InAs0.1875P0.8125/AlAs0.6875Sb0.3125 heterostructure, coherently strained to (110)-oriented InAs0.8125P0.1875; ML-HSE06 with spin–orbit coupling (remark: this method failed a lab check); valence band offset of InAs0.1875P0.8125 with respect to AlAs0.6875Sb0.3125 -0.25 eV
Al0.75Ga0.25As0.75Sb0.25/Si0.375Ge0.625 heterostructure, coherently strained to (001)-oriented Si0.5Ge0.5; ML-HSE06 with spin–orbit coupling (remark: this method failed a lab check); valence band offset of Al0.75Ga0.25As0.75Sb0.25 with respect to Si0.375Ge0.625 -0.19 eV
Hg0.6875Zn0.3125S0.1875Se0.8125/AlSb heterostructure, coherently strained to (001)-oriented MgTe; ML-HSE06 with spin–orbit coupling (remark: this method failed a lab check); valence band offset of Hg0.6875Zn0.3125S0.1875Se0.8125 with respect to AlSb -0.34 eV
InAs/Al0.0625Ga0.9375As0.4375Sb0.5625 heterostructure, coherently strained to (001)-oriented InP; ML-HSE06 with spin–orbit coupling (remark: this method failed a lab check); valence band offset of InAs with respect to Al0.0625Ga0.9375As0.4375Sb0.5625 -0.27 eV
Al0.1875Ga0.8125N/In0.0625Al0.9375N heterostructure, coherently strained to (10−10)-oriented In0.375Al0.5Ga0.125N; ML-HSE06 with spin–orbit coupling (remark: this method failed a lab check); valence band offset of Al0.1875Ga0.8125N with respect to In0.0625Al0.9375N 0.45 eV
InAs0.5P0.5/GaSb heterostructure, coherently strained to (001)-oriented InP; ML-HSE06 with spin–orbit coupling (remark: this method failed a lab check); valence band offset of InAs0.5P0.5 with respect to GaSb -0.95 eV
In0.1875Al0.8125As/In0.3125Al0.1875Ga0.5P on Al0.8125Ga0.1875As(110); ML-HSE06 with spin–orbit coupling (remark: this method failed a lab check); valence band offset of In0.1875Al0.8125As with respect to In0.3125Al0.1875Ga0.5P 0.18 eV
Si0.8125Ge0.125Sn0.0625/Si0.46875Ge0.53125 on Si(001); ML-HSE06 with spin–orbit coupling (remark: this method failed a lab check); valence band offset of Si0.8125Ge0.125Sn0.0625 with respect to Si0.46875Ge0.53125 -0.16 eV
AlAs0.625P0.375/Al0.9375Ga0.0625P on In0.5Al0.5As(001); ML-HSE06 with spin–orbit coupling (remark: this method failed a lab check); valence band offset of AlAs0.625P0.375 with respect to Al0.9375Ga0.0625P 0.11 eV
AlAs/In0.5625Al0.4375As heterostructure, coherently strained to (001)-oriented GaSb; ML-HSE06 with spin–orbit coupling (remark: this method failed a lab check); valence band offset of AlAs with respect to In0.5625Al0.4375As -0.09 eV
Ge/Si0.9375Sn0.0625 on Si0.25Ge0.75(001); ML-HSE06 with spin–orbit coupling (remark: this method failed a lab check); valence band offset of Ge with respect to Si0.9375Sn0.0625 0.58 eV
GaAs0.1875P0.8125/Al0.6875Ga0.3125P on GaAs(110); ML-HSE06 with spin–orbit coupling (remark: this method failed a lab check); valence band offset of GaAs0.1875P0.8125 with respect to Al0.6875Ga0.3125P 0.48 eV
Si/Si0.25Ge0.625Sn0.125 heterostructure, coherently strained to (001)-oriented Ge; ML-HSE06 with spin–orbit coupling (remark: this method failed a lab check); valence band offset of Si with respect to Si0.25Ge0.625Sn0.125 -0.55 eV
Cd0.5Mg0.5Se/AlAs0.25P0.5Sb0.25 heterostructure, coherently strained to (110)-oriented GaP; ML-HSE06 with spin–orbit coupling (remark: this method failed a lab check); valence band offset of Cd0.5Mg0.5Se with respect to AlAs0.25P0.5Sb0.25 -1.02 eV
In0.3125Ga0.6875P/AlSb heterostructure, coherently strained to (001)-oriented AlAs; ML-HSE06 with spin–orbit coupling (remark: this method failed a lab check); valence band offset of In0.3125Ga0.6875P with respect to AlSb -1.03 eV
Al0.9375Ga0.0625As/In0.3125Al0.6875As0.5Sb0.5 heterostructure, coherently strained to (001)-oriented GaP0.625Sb0.375; ML-HSE06 with spin–orbit coupling (remark: this method failed a lab check); valence band offset of Al0.9375Ga0.0625As with respect to In0.3125Al0.6875As0.5Sb0.5 -0.96 eV